Task: estimate the ML-r2SCAN result for BiInPt5 [P4/mmm, no. 123].
Answer: shear modulus 53 GPa

Task: estimate the ML-r2SCAN result for TiTa4N5 [C2/m].
Answer: shear modulus 177 GPa

Q: What does ML-r2SCAN+rVV10 give for DyRhGa [P-62m]?
A: The shear modulus is 36.4 GPa.

Q: What does ML-r2SCAN give for F3InNa [C2/m, no. 12]?
A: The shear modulus is 17.1 GPa.